Estimates, from a fitted model

Columns: ML-estimated band gap [eV]; ML-estimated volume per atom [Å³]
BaHBrO: 5.8 21.0
Li2MnTeO6: 2.3 10.05
Zr0.04Sn0.96Se2O6: 4.6 14.79
K2PtC4N1.6P2.4Cl2: 3.1 21.5
SrSe2O5 (strontium diselenite): 4.2 16.00
Sm2Te2Se7: 1.0 27.0
Ge2S0.4Te0.6Se: 0.8 24.2
CsSiSbS4: 2.7 28.2
La0.96Sm0.04TbSe3: 1.5 26.5
BaMn(ClO3)4 (P1): 3.8 15.53
KTb3Br10: 4.6 31.7
Nb0.1Ta0.9O2: 0.29 11.68
GeTe0.1Se0.9: 0.9 23.9
Co3Sb2H14O15F3: 2.9 8.99
Be0.05Y2Mn0.95O4: 3.9 13.81
Ba2DyGa7O14: 4.6 14.00
CdGa2Si0.98Ge0.02As4: 1.4 23.1
Ba2NdNb0.97Ru0.03O6: 3.1 15.64
GaTe0.15Se0.85Br7: 2.5 34.0
Rb3Ta5O14: 3.9 14.99
CsHf0.55W1.45O6: 3.5 15.81
KGeI3 (potassium germanium iodide): 1.8 40.4
Ba4In3Se8Cl: 2.4 30.6
Cr2Cd0.4Hg0.6Se4: 0.8 22.1
Y0.92In0.08O0.7H1.6: 2.7 11.41
Zn0.51Hg0.49O: 2.4 13.65
PtTlO2: 1.0 15.45
GeS0.67Se0.33: 1.4 21.2
Cs1.2K0.8PdCl6: 1.9 28.6
Bi2Pb3Se6 (Cmcm): 0.20 28.8
ScNa(PS3)2: 2.6 22.8
Sc0.99Eu0.01PO4: 7.1 10.64